Machine-learning estimates, not calculations

## C1 Si1 (F-43m, No. 216), vacancy-assisted diffusion of substitutional F on Si sites, 3C, neutral charge state
ML-DFT-r2SCAN results
migration barrier: 6.4 eV

## monoclinic HfO2 (P21/c), Lu on Hf's site next to interstitial O
ML-predicted DFT-HSE06 results
binding energy (positive if they attract) (Lu_Hf(-1) + O_i(0) → Lu_Hf–O_i(-1)): 0.3 eV

## diamond cubic Si (Fd-3m), Be on Si's site next to interstitial Na
ML-DFT-HSE06 results
binding energy (positive if they attract) (Be_Si(-2) + Na_i(+1) → Be_Si–Na_i(-1)): 0.95 eV

## cubic In2O3, Ca–F defect pair (Ca_In–F_O)
ML-estimated DFT-HSE06 results
binding energy (positive if they attract) (Ca_In(-1) + F_O(+1) → Ca_In–F_O(0)): 0.73 eV

## anatase (TiO2), F–N defect pair (F_O–N_i)
estimated DFT-HSE06 results
binding energy (positive if they attract) (between neutral defects): 1.37 eV

## zinc-blende ZnS (F-43m, No. 216), Cl–Cl defect pair (Cl_S–Cl_i)
surrogate DFT-HSE06 results
binding energy (positive if they attract) (between neutral defects): 3.11 eV

## Hf1 O4 Zr1 (Pc, No. 7), I–H defect pair (I_O–H_i), alloy in an ordered configuration
ML-predicted DFT-HSE06 results
binding energy (positive if they attract) (between neutral defects): 2.95 eV

## Ga1 In1 O4 Zn1 (P2/m, No. 10), O–vacancy defect pair (O_Zn–V_O), alloy in an ordered configuration
ML-predicted DFT-HSE06 results
binding energy (positive if they attract) (O_Zn(+1) + v_O(+2) → O_Zn–v_O(+3)): 0.43 eV